Crystal & Space group & Case & Theory & Remark & Result \\
\hline
Si(111) covered by ZrIr$_{3}$ & - & - & ML-r2SCAN with HSE06 band edges & this method failed a lab check & electron barrier 0.54 eV \\
diamond(111) covered by AuCu$_{3}$ & - & - & ML-r2SCAN with HSE06 band edges & this method failed a lab check & electron barrier 4.20 eV \\
Sn$_{3}$ThN & P4/nmm & - & ML-r2SCAN meta-GGA & - & bulk modulus 65 GPa \\
CuNi$_2$TeO$_6$ & #1 & - & ML-r2SCAN+U+rVV10 & - & predicted band gap 1.38 eV \\
Cu2HfO3 & Pmmn & - & ML-r2SCAN+U+rVV10 & without LO-TO splitting & top optical phonon 742 cm-1 \\
InNi$_{6}$Se & P1 & - & ML-r2SCAN meta-GGA & - & predicted band gap 0.00 eV \\
c-BN(001) covered by PdCu$_{3}$ & - & - & ML-r2SCAN with HSE06 band edges & this method failed a lab check & electron barrier 3.55 eV \\
Y$_{3}$Zr on amorphous Al$_{2}$O$_{3}$, with 7 interfacial O atoms per nm² & - & - & ML-r2SCAN meta-GGA & a learned potential made the glass & unrelaxed work of separation 2.95 J/m² \\
TaON(11-1) (P2$_{1}$/c) with a NbIr$_{3}$(110) (Pm-3m) overlayer & - & - & ML-r2SCAN+rVV10 with HSE06 band edges & this method failed a lab check & electron barrier 0.72 eV \\
amorphous Y0.8Ga0.2O1.5 on Si & - & - & ML-r2SCAN with hybrid band edges & a learned potential made the glass; this method failed a lab check & electron barrier 1.43 eV \\
TiMoAl2Si2 & C2 & - & ML-r2SCAN meta-GGA & - & bulk modulus 155 GPa \\
amorphous Ti48Si39Ta13 oxide & - & - & ML-HSE06 hybrid DFT & a learned potential made the glass & predicted gap with tail states 4.36 eV \\
In0.5625Ga0.4375As/InAs on AlP(001) & - & - & ML-HSE06 + spin-orbit coupling & this method failed a lab check & electron barrier from the first layer into the second -0.33 eV \\
LaLuO$_{3}$(100) (Pnma) on top of SiO$_{2}$(100) (I-42d) & - & - & ML-r2SCAN+rVV10 & this method failed a lab check & work of separation 2.88 J/m² \\
SnAgY & P-62m & (11-21) surface & ML-r2SCAN meta-GGA & - & adsorption energy of H by r2SCAN -0.80 eV \\
Nb$_{4}$Zr$_{2}$NaS$_{10}$ & R-3m & - & ML-r2SCAN, quasi-harmonic to first order & - & mean linear thermal expansion at 300 K by r2SCAN 12.1 10⁻⁶/K \\